Machine-learning estimates, not calculations

V8N (100)/ZrTe2 (0001) / ML-predicted r2SCAN+rVV10 / work of separation 1.89 J/m^2
Al (001) on corundum-structured Ga2O3 (11−20) / ML-predicted r2SCAN+rVV10 (remark: this method failed a lab check: a work of adhesion's change between two substrates) / work of separation 2.23 J/m^2
BiTaO4 (010)/TiO2 (101) (I41/amd) / ML-predicted r2SCAN+rVV10 / work of separation 0.34 J/m^2
LaOF (100)/CaZrO3 (100) / ML-predicted r2SCAN+rVV10 / work of separation 1.45 J/m^2
Co2B (110)/SrSe (100) / ML-predicted r2SCAN+rVV10 (remark: this method failed a lab check: work of separation) / work of separation 1.34 J/m^2
Ag (110)/InGaO3 (11-20) / ML-predicted r2SCAN+rVV10 (remark: this method failed a lab check: work of separation) / work of separation 1.21 J/m^2
Cu3VS4 (110)/TlAlF4 (001) / ML-predicted r2SCAN+rVV10 / work of separation 0.41 J/m^2
YGe (010)/Ba2ZnBi2 (110) / ML-predicted r2SCAN+rVV10 (remark: this method failed a lab check: work of separation) / work of separation 0.77 J/m^2
KSmS2 (0001)/hexagonal MoS2 (0001) / ML-predicted r2SCAN+rVV10 / work of separation 0.26 J/m^2
TiAl3 (001)/LaSb (100) / ML-predicted r2SCAN+rVV10 / work of separation 1.65 J/m^2
hexagonal GaN (11-20)/KCl (110) / ML-predicted r2SCAN+rVV10 / work of separation 0.49 J/m^2
LiZn (110)/LiPb (11-20) / ML-predicted r2SCAN+rVV10 / work of separation 1.39 J/m^2
TmIn3 (100)/BaCl2 (100) / ML-predicted r2SCAN+rVV10 (remark: this method failed a lab check: work of separation) / work of separation 0.8 J/m^2
cubic SrZrO3 (100)/KDyS2 (10-14) / ML-predicted r2SCAN+rVV10 / work of separation 1.53 J/m^2
Nb (111)/HfRu (100) / ML-predicted r2SCAN+rVV10 / work of separation 5.04 J/m^2
Li (100)/KMgF3 (100) / ML-predicted r2SCAN+rVV10 (remark: this method failed a lab check: work of separation) / work of separation 0.56 J/m^2
Fm-3m VN(100) on R-3m PtCoO2(01-12) / ML-predicted r2SCAN+rVV10 / work of separation 1.69 J/m^2
YH2 (110)/ZrNi3 (0001) / ML-predicted r2SCAN+rVV10 / work of separation 2.11 J/m^2
Na (111)/Pt (100) / ML-predicted r2SCAN+rVV10 / work of separation 2.47 J/m^2
AlN (10-10)/Sb2S3 (101) / ML-predicted r2SCAN+rVV10 / work of separation 1.04 J/m^2
rhombohedral MoS2 (0001)/CaGa2As2 (11-20) / ML-predicted r2SCAN+rVV10 / work of separation 0.35 J/m^2
Ta2B (101)/TiAl3 (001) / ML-predicted r2SCAN+rVV10 / work of separation 4.22 J/m^2
hexagonal YSi2 (11-20)/LaCd (110) / ML-predicted r2SCAN+rVV10 / work of separation 2.01 J/m^2
V3B2 (100)/NbP (001) / ML-predicted r2SCAN+rVV10 / work of separation 4.85 J/m^2